At the ML-HSE06+SOC level, an In0.625Al0.375As0.5625P0.4375/In0.8125Al0.0625Ga0.125As heterostructure on a (001) InP substrate (remark: this method failed a lab check) shows a VBO (first layer relative to the second layer) of -0.40 eV.
At the ML-HSE06+SOC level, a Ge/GaAsP (P fraction 0.0625) heterostructure on a (001) GaAs substrate (remark: this method failed a lab check) shows a VBO (first layer relative to the second layer) of 0.59 eV.
At the ML-HSE06+SOC level, a GaAsP (P fraction 0.1875)/In0.1875Al0.25Ga0.5625As0.4375P0.5625 heterostructure on a (001) GaAs substrate (remark: this method failed a lab check) shows a VBO (first layer relative to the second layer) of 0.31 eV.
At the ML-HSE06+SOC level, an In0.5625Al0.3125Ga0.125As/InAlAs (In fraction 0.3125) heterostructure on a (001) InP substrate (remark: this method failed a lab check) shows a VBO (first layer relative to the second layer) of 0.13 eV.
According to ML-HSE06+SOC, a GaAsP (P fraction 0.0625)/InP heterostructure on a (001) GaAs substrate (remark: this method failed a lab check) has a VBO (first layer relative to the second layer) of 0.26 eV.
According to ML-HSE06+SOC, a HgCdS (Hg fraction 0.6875)/ZnS heterostructure on a (001) InP substrate (remark: this method failed a lab check) has a VBO (first layer relative to the second layer) of 0.11 eV.
According to ML-HSE06+SOC, Al0.25Ga0.75As/GaAs0.375P0.625 on Hg0.5625Zn0.4375Se(001) (remark: this method failed a lab check) has a VBO (first layer relative to the second layer) of -0.02 eV.
According to ML-HSE06+SOC, Al0.9375Ga0.0625As0.125Sb0.875/InN on AlP0.4375Sb0.5625(001) (remark: this method failed a lab check) has a VBO (first layer relative to the second layer) of 0.53 eV.
According to ML-HSE06+SOC, an InGaAs (In fraction 0.8125)/GaAs0.3125P0.1875Sb0.5 heterostructure on a (110) AlAs0.875Sb0.125 substrate (remark: this method failed a lab check) has a VBO (first layer relative to the second layer) of -0.19 eV.
At the ML-HSE06+SOC level, Al0.5Ga0.5As/GaAs0.125P0.875 on GaP(110) (remark: this method failed a lab check) shows a VBO (first layer relative to the second layer) of 0.39 eV.
According to ML-HSE06+SOC, Zn0.3125Cd0.6875Te/Al0.625Ga0.375Sb on Al0.5625Ga0.4375Sb(001) (remark: this method failed a lab check) has a VBO (first layer relative to the second layer) of -0.37 eV.
At the ML-HSE06+SOC level, a ZnCdS (Zn fraction 0.25)/Zn0.25Cd0.375Mg0.375S heterostructure on a (001) InP substrate (remark: this method failed a lab check) shows a VBO (first layer relative to the second layer) of 0.21 eV.